Estimated by a model fitted to DFT

Crystal, Theory, Remark, Work of separation [J/m²]
vanadium aluminum carbide (0001) [P6_3/mmc]/potassium lanthanum sulfide (0001) [R-3m] interface, ML-estimated r2SCAN+rVV10, this method failed a lab check: work of separation, 0.44
indium phosphide (111)A [F-43m]/barium triselenide (100) [P-42_1m] interface, ML-estimated r2SCAN+rVV10, -, 1.1
cobalt(110) [Fm-3m]/tantalum disilicide (0001) [P6_422] interface, ML-estimated r2SCAN+rVV10, -, 4.34
technetium(0001) [P6_3/mmc]/Nb3Se4(10-10) [P6_3/m] interface, ML-estimated r2SCAN+rVV10, -, 1.94
Ti5Te4(110) [I4/m]/niobium diantimonide (20-1) [C2/m] interface, ML-estimated r2SCAN+rVV10, -, 1.02
Cu6Sn5(001) [C2/c]/Sb2Te(0001) [P-3m1] interface, ML-estimated r2SCAN+rVV10, -, 0.82
dimolybdenum nitride (001) [I4_1/amd]/hafnium oxide (111) [Fm-3m] interface, ML-estimated r2SCAN+rVV10, this method failed a lab check: work of separation, 1.89
yttrium sesquicarbide (100) [I-43d]/CoPt(001) [P4/mmm] interface, ML-estimated r2SCAN+rVV10, -, 2.98
titanium trisulfide (001) [P2_1/m]/rubidium bromide (100) [Fm-3m] interface, ML-estimated r2SCAN+rVV10, -, 0.24
tantalum disilicide (10-11) [P6_422]/Sc3InN(110) [Pm-3m] interface, ML-estimated r2SCAN+rVV10, -, 2.71
Pnnm PtGe2(101) on Fm-3m CaSe(100), ML-estimated r2SCAN+rVV10, this method failed a lab check: work of separation, 0.68
YCuS2(001) [Pnma]/zinc sulfide (0001)A [P6_3mc] interface, ML-estimated r2SCAN+rVV10, -, 0.95